Estimates, from a fitted model

# ML-estimated Debye temperature [K]; ML-estimated energy of formation [eV per atom]; ML-estimated volume per atom [Å³]
Ir3PV = 275 -0.51 13.69
AlSr = 271 -0.24 31.7
Nb3Zr = 229 -0.06 19.21
Ru4Bi7.6Sn4.4 = 185 -0.08 24.6
F9Sr3Y = 388 -4.30 14.83
Hf0.75Zr0.25B2 = 745 -1.10 9.94
Dy4Ga12Ni = 328 -0.56 18.33
TbTa = 188 0.06 24.1
LaCa0.13Pb0.87NiO4 = 349 -2.18 13.17
Lu3Si4Ge2.4Au1.6 = 306 -0.58 18.67
Co2Zr4C = 335 -0.54 16.53
SrIr1.5Rh0.5 = 217 -0.29 18.95
O0.06Nb0.94 = 270 -0.20 17.37
Pt9Nb3Lu = 272 -0.76 16.15
LaNi2P1.2Ge0.8 = 380 -0.93 16.19
Sr2Ti2Sb2OTl2 = 187 -1.11 23.9
LiBH6Ag4O2F4 = 215 -1.23 11.12
CoFe8Y2 = 359 -0.09 14.68
BiErAs [F-43m, no. 216] = 182 -0.85 25.9
Sr3Ni0.87Mg0.13CrO6 [R-3c, no. 167] = 419 -2.64 13.14
BaCr2Te4 [Fd-3m, no. 227] = 180 -0.83 29.2
MoCsPO [Pnma, no. 62] = 198 -1.20 23.7
Mn2.3Cr0.7SnC = 375 -0.11 12.73
YPAu = 278 -1.07 19.87